Estimated by a model fitted to DFT

HgIn(01-12) [R-3m] deposited on strontium nitride iodide (10-14) [R-3m]; ML-r2SCAN+rVV10 (remark: this method failed a lab check: work of separation); work of interfacial separation: 0.83 J/m2
Ga(010) on VB(101) (CrB structure); ML-r2SCAN+rVV10 (remark: this method has passed no lab check, and failed one on pairs that react); work of separation (WoS): 2.89 J/m2
Ta2Se(001) [P4/nmm] deposited on barium trisulfide (100) [P-42_1m]; ML-r2SCAN+rVV10 (remark: this method failed a lab check: work of separation); work of interfacial separation: 0.37 J/m2
tantalum(110) [Im-3m] deposited on magnesium tantalate (100) [P4_2/mnm]; ML-r2SCAN+rVV10 (remark: this method failed a lab check: work of separation); work of interfacial separation: 2.09 J/m2
YAg(111) [Pm-3m] deposited on sodium antimonide (0001) [P6_3/mmc]; ML-r2SCAN+rVV10 (remark: this method failed a lab check: work of separation); work of interfacial separation: 1.3 J/m2
niobium nitride (100) [Fm-3m] deposited on barium fluoride (111) [Fm-3m]; ML-r2SCAN+rVV10 (remark: this method failed a lab check: work of separation); work of interfacial separation: 0.78 J/m2
Sc5Si3(0001) [P6_3/mcm] deposited on erbium oxyselenide (0001) [P-3m1]; ML-r2SCAN+rVV10 (remark: this method failed a lab check: work of separation); work of interfacial separation: 1.91 J/m2
CuAl(001) [C2/m] deposited on KPrS2(10-14) [R-3m]; ML-r2SCAN+rVV10 (remark: this method failed a lab check: work of separation); work of interfacial separation: 1.05 J/m2
yttrium diboride (10-10) [P6/mmm] deposited on indium fluoride (10-14) [R-3c]; ML-r2SCAN+rVV10 (remark: this method failed a lab check: work of separation); work of interfacial separation: 3.87 J/m2
PtCoO2(0001) [R-3m] deposited on PdCoO2(01-15) [R-3m]; ML-r2SCAN+rVV10; work of interfacial separation: 3.59 J/m2
MgSe2(100) [Pa-3] deposited on Ba3P14(010) [P2_1/c]; ML-r2SCAN+rVV10; work of interfacial separation: 0.36 J/m2
niobium-tin(110) [Pm-3n] deposited on scandium niobate (110) [P2/c]; ML-r2SCAN+rVV10 (remark: this method failed a lab check: work of separation); work of interfacial separation: 2.12 J/m2
Nb3Si(110) [P4_2/n] deposited on LuIr2(110) [Fd-3m]; ML-r2SCAN+rVV10; work of interfacial separation: 5.61 J/m2
nickel nitride (0001) [P6_322] deposited on VIr3(111) [Pm-3m]; ML-r2SCAN+rVV10; work of interfacial separation: 5.46 J/m2
iridium oxide (100) [P4_2/mnm] deposited on scandium monosilicide (010) [Cmcm]; ML-r2SCAN+rVV10; work of interfacial separation: 4.21 J/m2
Zn3Mo2O9(001) [P2_1/m] deposited on Ba4Sb2O(001) [I4/mmm]; ML-r2SCAN+rVV10; work of interfacial separation: 1.26 J/m2
Fm-3m LaSe(100) on Fm-3m ZrO2(110); ML-r2SCAN+rVV10 (remark: this method failed a lab check: work of separation); work of interfacial separation: 1.24 J/m2
dysprosium dihydride (110) [Fm-3m] deposited on Ru2B3(10-10) [P6_3/mmc]; ML-r2SCAN+rVV10; work of interfacial separation: 2.35 J/m2
magnesium(0001) [P6_3/mmc] deposited on ditungsten boride (001) [I4/mcm]; ML-r2SCAN+rVV10; work of interfacial separation: 3.04 J/m2
tungsten ditelluride (001) [Pmn2_1] deposited on niobium tetratelluride (111) [P4/mcc]; ML-r2SCAN+rVV10; work of interfacial separation: 0.24 J/m2
lead(110) [Fm-3m] deposited on Nb5Se4(110) [I4/m]; ML-r2SCAN+rVV10; work of interfacial separation: 0.76 J/m2
LaGa2(10-12) [P6/mmm] deposited on barium stannate (100) [Pm-3m]; ML-r2SCAN+rVV10 (remark: this method failed a lab check: work of separation); work of interfacial separation: 2.74 J/m2
Pm-3m Ni3Si(110) on Pmmn Cu3Ge(100); ML-r2SCAN+rVV10; work of interfacial separation: 3.64 J/m2
Fd-3m LaNi2(111) on R-3m Ti5Al2C3(0001); ML-r2SCAN+rVV10; work of interfacial separation: 2.93 J/m2